Formula & Symmetry & Case & Method & Energy cost of swapping two nearby atoms [eV] \\
\hline
SnCaAs2 & I-42d & paired Ca-on-Sn and Sn-on-Ca antisites, charge: 0 & ML-r2SCAN meta-GGA & 1.77 \\
MnMg2BiO6 & Cmcm & paired Mg-on-Bi and Bi-on-Mg antisites, charge: 0 & ML-r²SCAN+U & 1.80 \\
AgAlO2 & R-3m & Ag and Al on each other's sites, charge: 0 & ML-r2SCAN meta-GGA & 7.73 \\
AlGa3P4 & P-43m & paired Al-on-Ga and Ga-on-Al antisites, charge: 0 & ML-r2SCAN meta-GGA & -0.01 \\